ML-r²SCAN with HSE06 band edges gives a vacant Rb site in Al1 Ge1 Rb1 S3 in No. 11 (at the allowed chemical potentials that minimize its formation energy) (remark: further charges may be stable) a formation energy with the Fermi level at midgap of -0.20 eV. ML-DFT (r2SCAN) gives O and Y on each other's sites in Lu11Y5O24 in C2 (charge: 0) an energy required to interchange two atoms on nearby lattice sites of 10.05 eV. ML-hybrid DFT (HSE06) gives the rubidium praseodymium sulfide RbPrS₄ in No. 115 (remark: 4f levels left out) an estimated energy gap of 2.25 eV. ML-DFT (r2SCAN) gives a (010) slab of potassium aluminum vanadium oxide K₆AlVO₆ in No. 8 a surface energy σ of 0.44 J m⁻². ML-DFT (r2SCAN) predicts that the manganese aluminum germanide Mn₄AlGe in No. 38 has a plasma frequency of 2.77 eV. ML-r²SCAN+rVV10 with HSE06 band edges gives C2/m TaAs2(20-1) on P-3m1 SnS2(0001) (remark: this method failed a lab check) a ΦBn of 0.41 eV. an ML model of a dielectric-dependent hybrid with spin–orbit coupling gives the AgNbO₃–Ba₀.₅Pb₀.₅Hf₀.₇₅Ge₀.₂₅O₃ heterointerface grown on LaInO₃(001) (remark: this method failed a lab check) a VBM of AgNbO₃ relative to Ba₀.₅Pb₀.₅Hf₀.₇₅Ge₀.₂₅O₃ of 0.32 eV. ML-r²SCAN with HSE06 band edges gives H in an interstitial position in Li2 Si1 Te3 in No. 14 (at the allowed chemical potentials that minimize its formation energy) (remark: further charges may be stable) a formation energy with the Fermi level at midgap of 1.50 eV. ML-r²SCAN+U predicts that the cobalt tin tantalum oxide CoSnTa₂O₈ in No. 113 has a hole effective mass of 10.5 m_0. ML-DFT (r2SCAN) predicts that Ag3 Ga1 O5 Si1 in No. 85 has a hole effective mass of 2.13 m_0. ML-r²SCAN+rVV10 predicts that amorphous Ta59Ti32Cu9 oxide (remark: a learned potential made the glass) has an energy of formation of -3.01 eV per atom. ML-DFT (r2SCAN) predicts that the PdCoO₂/CdS(10-10) metal-semiconductor junction has a specific interfacial energy of -0.86 J m⁻².